Output of a DFT surrogate for materials that may not exist:

[ML-r²SCAN] trigonal SrIn₂Sn₂ (P3̄m1, trigonal): formation energy = -0.4 eV/atom
[ML-r²SCAN] tetragonal Sc₂ZrGaN (P4/mmm, tetragonal): formation energy = -1.2 eV/atom
[ML-r2SCAN+rVV10] HfZrNi8Bi2P2 (F-43m): formation energy = -0.4 eV/atom
[ML-r²SCAN] orthorhombic Rb₆Si₁₀O₂₃ (Ibca, orthorhombic): formation energy = -2.8 eV/atom
[ML-PBEsol] K3TcN3 (P21/c): formation energy = -0.3 eV/atom
[ML-HSEsol] triclinic Ga₇Hf₈GeSb₁₆ (P1, triclinic): formation energy = -0.4 eV/atom
[ML-r²SCAN] tetragonal LuTi₃InCo₅Au₂ (I4mm, tetragonal): formation energy = -0.4 eV/atom
[ML-r²SCAN] tetragonal K₂Zn₁₃S₁₄ (P4̄m2, tetragonal): formation energy = -1.0 eV/atom